A fitted model's guesses for materials that may not exist (not simulated directly):

ML-r2SCAN run on W solute in Pd at 400 K finished: free energy of grain boundary segregation = -0.2 eV
ML-r2SCAN run on Te solute in Cu at 450 K finished: free energy of grain boundary segregation = -1.0 eV